AuBiPb3SeS4 (space group Cm) by ML-r²SCAN → hole effective mass 0.49 mₑ
V (space group P42/mnm), (100) surface by ML-GGA-PBEsol → surface energy per unit area 2.88 J/m2
ScLaO3 (space group Ibca) by ML-HSE → ε_inf 3.97
Ga3PtCe (space group I4mm) by ML-r²SCAN → estimated VBM–CBM gap 0.00 eV